# Neural-network predictions for real and hypothetical materials

crystal; theory; remark; effective work function [eV]
crystalline HfLu electrode on ZrO2; ML-r2SCAN meta-GGA; "a learned potential made the glass; this method failed a lab check"; 3.51